Surrogate-model predictions

4H-SiC (P63mc), complex of a Cl_C substitution and Ga at a C site / ML-HSE06 (remark: shallow levels aren't counted) / +2/+1 ionization level above the VBM 2.21 eV
β-Ga2O3 (C2/m), nearest-neighbour pair of Ge substituting for Ga and interstitial C / estimated HSE06 (remark: shallow levels aren't counted) / thermodynamic charge transition level (+2/+1) from the valence band 2.81 eV
silicon, Ni_i defect next to substitutional Au on the Si site / ML-estimated HSE06 (remark: shallow levels aren't counted) / 0/-1 level relative to the VBM 0.61 eV
Hf0.5Zr0.5O2 in hafnia's polar orthorhombic form, with Hf and Zr in alternate (001) planes, In_Hf-Re_Zr pair / surrogate HSE06 (remark: shallow levels aren't counted) / 0/-1 thermodynamic level (from VBM) 3.79 eV
diamond, substitutional Ti on the C sublattice next to the C vacancy / ML-predicted HSE06 (remark: shallow levels aren't counted) / ε(-1/-2) referenced to the valence band edge 3.23 eV
α-quartz SiO2, Nb occupying one Si site paired with substitutional Be on the Si site at nearest-neighbour distance / estimated HSE06 (remark: shallow levels aren't counted) / transition level for 0/-1 relative to the VBM 2.05 eV
wurtzite ZnO (P63mc), complex of Na at a Zn site and Na at a Zn site / ML-HSE06 (remark: shallow levels aren't counted) / -1/-2 thermodynamic level (from VBM) 0.49 eV
polar orthorhombic HfO2, Nb_Hf-Si_Hf pair / estimated HSE06 (remark: shallow levels aren't counted) / energy of the -2/-3 transition above the valence band top 5.23 eV
tetragonal SrTiO3 (I4/mcm), vacant Ti site beside As substituting for O / surrogate HSE06 (remark: shallow levels aren't counted) / transition level for +3/+1 relative to the VBM 1.74 eV
2H-WSe2, complex of chlorine substituting for selenium and magnesium at a tungsten site / ML-predicted HSE06 (remark: shallow levels aren't counted) / -1/-2 level relative to the VBM 0.75 eV
cubic CaF2, extra Na atom between lattice sites in the first coordination shell of Ga occupying one F site / ML-estimated HSE06 (remark: shallow levels aren't counted) / (0/-2) level measured from the valence band maximum 9.29 eV
zircon, ZrSiO4, Cu_Zr-Mg_Si pair / ML-HSE06 (remark: shallow levels aren't counted) / ε(-3/-4) − E_V 2.98 eV
sinoite (Si2N2O), nearest-neighbor pair of P in place of one Si atom and a C atom occupying an O site / ML-predicted HSE06 (remark: shallow levels aren't counted) / ε(-1/-3) referenced to the valence band edge 6.21 eV
wurtzite AlN (P63mc), vacancy on the aluminum site beside tellurium in place of one nitrogen atom / ML-estimated HSE06 (remark: shallow levels aren't counted) / thermodynamic 0/-2 level above the valence band 3.04 eV
zinc-blende SiGe, complex of Sb on the Si sublattice and a single N atom replacing Si at nearest-neighbour separation, an ordered alloy / surrogate HSE06 (remark: shallow levels aren't counted) / +2/+1 thermodynamic level (from VBM) 0.07 eV
fluorite CeO2, nearest-neighbor pair of Zr on the Ce site and a Na atom occupying a Ce site / estimated HSE06 (remark: shallow levels aren't counted) / location of ε(+1/0) above the valence band edge 0.75 eV
zinc-blende GaP, vacancy left by a missing P atom with W substituting for Ga as its nearest neighbour / surrogate HSE06 (remark: shallow levels aren't counted) / energy of the 0/-1 transition above the valence band top 1.26 eV
bulk hexagonal BN, interstitial Cr atom immediately neighbouring N at a site normally held by B / estimated HSE06 (remark: shallow levels aren't counted) / thermodynamic charge transition level (+2/+1) from the valence band 0.58 eV
rhombohedral LaAlO3, complex of Ti replacing an Al atom and substitutional Ti on the Al sublattice / ML-predicted HSE06 (remark: shallow levels aren't counted) / transition level above valence band (+1/0) 4.01 eV
quartz-type GeO2, C_O-Si_O pair / ML-HSE06 (remark: shallow levels aren't counted) / 0/-1 level relative to the VBM 4.42 eV
rutile SnO2, complex of the V_Sn defect and the Fe_i defect at nearest-neighbour separation / estimated HSE06 (remark: shallow levels aren't counted) / -1/-2 charge-state transition energy above the VBM 2.47 eV
cubic Y2O3 (Ia-3), Ge on the Y sublattice adjacent to Li at an interstitial site / estimated HSE06 (remark: shallow levels aren't counted) / +2/0 level, VBM-referenced 3.41 eV
crystalline InGaZnO4, with Ga and Zn ordered in rows, Si_O substitutional defect directly beside Al on the Ga sublattice / ML-estimated HSE06 (remark: shallow levels aren't counted) / thermodynamic charge transition level (0/-1) from the valence band 2.54 eV
hexagonal GaN, Cd replacing a Ga atom next to Y replacing a Ga atom / ML-predicted HSE06 (remark: shallow levels aren't counted) / transition level above valence band (0/-1) 0.5 eV